Estimated by a model fitted to DFT

crystal; symmetry; case; functional; pairing energy (energy cost of separating the pair) for Ga_Al× + Na_Al•• ⇌ (Ga_Al-Na_Al)•• [eV]
alpha-Al2O3; R-3c; Ga on Al's site next to Na on Al's site; surrogate HSE06 hybrid DFT; 0.04